Surrogate-model predictions

Compound	Case	Method	Binding energy at E_F = mid-gap [eV]
2H-WSe2	first-neighbour pair formed by the Sr-on-W substitution and As occupying one Se site	ML-predicted HSE06	0.09